In place of calculations or measurements, all entries below give a machine-learned model's estimate of what the named method would yield. Some random noise has been added.

The ML-HSE06 result for the binding energy E$_{b}$ (neutral pair from neutral constituents, positive if bound) of Co on Si's site next to Cu on Si's site in zinc-blende SiGe (F-43m, an ordered alloy) is 0.4 eV.
For a single Zn interstitial attached to a dopant-vacancy complex of composition Se3V in Si (remark: all defects neutral), the ML-HSE06 interstitial-to-cluster binding energy is 2.39 eV.
The value we adopt for the ML-HSE06 trap binding energy (last interstitial only, all species neutral, positive if trapped) of interstitial Mo held at the dopant-decorated vacancy Sb3V in diamond cubic silicon (Fd-3m) is 2.2 eV.
Within the ML-HSE06 approximation, the trap binding energy (last interstitial only, all species neutral, positive if trapped) for interstitial Cr attached to the Zn3V complex in diamond cubic Si (Fd-3m) takes the value about 2.1 eV.
Estimated pairing energy (energy released on pairing) for neutral defects for a complex of a sulfur interstitial defect and a platinum interstitial defect in zinc-blende Si$_{0.5}$Ge$_{0.5}$ (ordered alloy) (ML-HSE06): 0.92 eV.
